ZnO(10-10) covered by ScPd2Ga by ML-r2SCAN with HSE06 band edges (remark: this method failed a lab check) -> hole Schottky barrier 2.81 eV
H-terminated diamond(111) covered by V3Pt by ML-r2SCAN with HSE06 band edges (remark: this method failed a lab check) -> hole Schottky barrier 0.76 eV
ZnS(110) covered by PdCoO2 by ML-r2SCAN with HSE06 band edges (remark: this method failed a lab check) -> hole Schottky barrier 1.40 eV
AlGaAs2(001) covered by WIr3 by ML-r2SCAN with HSE06 band edges (remark: this method failed a lab check) -> hole Schottky barrier 0.82 eV
Si(111) covered by MgB2 by ML-r2SCAN with HSE06 band edges (remark: this method failed a lab check) -> hole Schottky barrier 0.61 eV
AlN(10-10) covered by YGa by ML-r2SCAN with HSE06 band edges (remark: this method failed a lab check) -> hole Schottky barrier 3.14 eV
c-BN(110) covered by NbIr by ML-r2SCAN with HSE06 band edges (remark: this method failed a lab check) -> hole Schottky barrier 2.70 eV
Si(001) covered by Zr3Ir, with Sc segregated at the interface by ML-r2SCAN with HSE06 band edges (remark: this method failed a lab check) -> hole Schottky barrier 0.87 eV
TiRe on Ge(111) by ML-r2SCAN with HSE06 band edges (remark: this method failed a lab check) -> hole Schottky barrier 0.12 eV
Si(001) covered by ScNi by ML-r2SCAN with HSE06 band edges (remark: this method failed a lab check) -> hole Schottky barrier 0.96 eV
GaN(000-1) covered by Mg by ML-r2SCAN with HSE06 band edges (remark: this method failed a lab check) -> hole Schottky barrier 2.54 eV
AlN(0001) covered by NiBi2 by ML-r2SCAN with HSE06 band edges (remark: this method failed a lab check) -> hole Schottky barrier 3.42 eV
GaN(0001) covered by NbO by ML-r2SCAN with HSE06 band edges (remark: this method failed a lab check) -> hole Schottky barrier 2.79 eV
GaN(10-10) covered by TaSi2 by ML-r2SCAN with HSE06 band edges (remark: this method failed a lab check) -> hole Schottky barrier 2.55 eV
GaAs(110) covered by Nb4N5 by ML-r2SCAN with HSE06 band edges (remark: this method failed a lab check) -> hole Schottky barrier 0.57 eV
ScB12 on SiGe(001) by ML-r2SCAN with HSE06 band edges (remark: this method failed a lab check) -> hole Schottky barrier 0.46 eV